ML-r²SCAN gives amorphous Sn56Al28Si16 oxide (remark: a learned potential made the glass) an ε(0) of 11.

ML-r²SCAN gives amorphous Se61Ge34Te5 (remark: a learned potential made the glass) an ε(0) of 9.

ML-r²SCAN predicts that amorphous Si74P15Mg11 oxide (remark: a learned potential made the glass) has an ε(0) of 4.3.

ML-r²SCAN predicts that amorphous Al2O3-Y2O3-MgO (molar ratio 72.6:16:11.3) (remark: a learned potential made the glass) has an ε(0) of 10.

ML-r²SCAN gives amorphous MgO-HfO2 (molar ratio 62:38) (remark: a learned potential made the glass) an ε(0) of 14.

ML-r²SCAN gives amorphous Si70Zr23Zn7 oxide (remark: a learned potential made the glass) an ε(0) of 6.5.

ML-r²SCAN gives amorphous Al2O3-ZrO2-HfO2-TiO2 (molar ratio 20.5:38.6:36.1:4.8) (remark: a learned potential made the glass) an ε(0) of 17.

ML-r²SCAN predicts that amorphous Te48As34Se18 (remark: a learned potential made the glass) has an ε(0) of 22.

ML-r²SCAN gives amorphous Al2O3-GeO2 (molar ratio 58.7:41.3) (remark: a learned potential made the glass) an ε(0) of 9.

ML-r²SCAN gives amorphous Sb52Ge44Te4 (remark: a learned potential made the glass) an ε(0) of 32.

ML-r²SCAN gives amorphous Si50Ti36Pt14 oxide (remark: a learned potential made the glass) an ε(0) of 9.

ML-r²SCAN gives amorphous Nb43W26La24Si7 oxide (remark: a learned potential made the glass) an ε(0) of 15.